Q: What does ML-HSE06+SOC give for Hg0.4375Cd0.1875Mg0.375Te/Cd0.5Mg0.5Te on CdTe(001) (remark: this method failed a lab check)?
A: The barrier height for electrons going from Hg0.4375Cd0.1875Mg0.375Te to Cd0.5Mg0.5Te is 0.7 eV.

Q: What does ML-RPBE give for YSrSi2 (101) in Cmcm, #63?
A: The RPBE adsorption energy of H is -0.4 eV.

Task: estimate the ML-DFT-r2SCAN result for the (110) surface of Cs2CrRhS4 in C2/c.
Answer: surface energy 0.2 J/m^2

Q: What does ML-DFT-HSE06 give for ZnGaOF3 in Pmn21?
A: The predicted bandgap is 4.6 eV.